Neural-network predictions for materials that may not exist (not simulated directly):

When IrNd2NiO15W3 [P1] is calculated with ML-r2SCAN meta-GGA (remark: 4f levels left out), the estimated energy gap is 0.54 eV.

When Al2GaIr8Sc4Sn [P4/mmm] is calculated with ML-r2SCAN meta-GGA, the estimated energy gap is 0.00 eV.

We ran ML-r2SCAN meta-GGA on HfInMnS3 [Cmcm] and found that its estimated energy gap is 0.00 eV.

We ran ML-r2SCAN meta-GGA on FTeY [R-3m] and found that its estimated energy gap is 1.51 eV.